Estimated by a model fitted to DFT

film of Ag (110) (Fm-3m) on K<sub>2</sub>SnCl<sub>6</sub> (110) (Fm-3m); ML-r²SCAN+rVV10 (remark: this method failed a lab check: work of separation); work of separation: 0.78 J/m²
film of CuAlO<sub>2</sub> (11-20) (R-3m) on RbLuO<sub>2</sub> (0001) (R-3m); ML-r²SCAN+rVV10; work of separation: 0.35 J/m²
film of MnPd (001) (P4/mmm) on Pt<sub>2</sub>Si (112) (I4/mmm); ML-r²SCAN+rVV10; work of separation: 3.46 J/m²
film of NbIr (100) (P4/mmm) on TaTe<sub>4</sub> (110) (P4/mcc); ML-r²SCAN+rVV10; work of separation: 2.37 J/m²
R-3m RbSmO2(10-14) on I4/mmm CaO2(001); ML-r²SCAN+rVV10; work of separation: 1.18 J/m²
film of Ti<sub>2</sub>AlN (0001) (P6<sub>3</sub>/mmc) on Sr<sub>3</sub>BiN (100) (Pm-3m); ML-r²SCAN+rVV10 (remark: this method failed a lab check: work of separation); work of separation: 1.96 J/m²
film of Au (100) (Fm-3m) on Zn<sub>2</sub>SnO<sub>4</sub> (001) (Imma) [spinel (100)]; ML-r²SCAN+rVV10 (remark: this method failed a lab check: work of separation); work of separation: 1.32 J/m²
film of Ba<sub>2</sub>PCl (01-12) (R-3m) on CuBr (111)A (F-43m); ML-r²SCAN+rVV10; work of separation: 0.49 J/m²
film of Zr<sub>3</sub>Al<sub>3</sub>C<sub>5</sub> (0001) (P6<sub>3</sub>/mmc) on ZrTe (10-11) (P-6m2); ML-r²SCAN+rVV10; work of separation: 2.07 J/m²
film of WC (10-10) (P-6m2) on Co<sub>2</sub>FeAl (100) (Fm-3m); ML-r²SCAN+rVV10; work of separation: 5.95 J/m²
film of Ti<sub>5</sub>Si<sub>3</sub> (0001) (P6<sub>3</sub>/mcm) on Hf<sub>3</sub>Ge<sub>2</sub> (110) (P4/mbm); ML-r²SCAN+rVV10; work of separation: 3.49 J/m²
film of TaSb<sub>2</sub> (001) (C2/m) on AlInN<sub>2</sub> (110) (Pmc2<sub>1</sub>) [wurtzite (10-10)]; ML-r²SCAN+rVV10 (remark: this method failed a lab check: work of separation); work of separation: 2.29 J/m²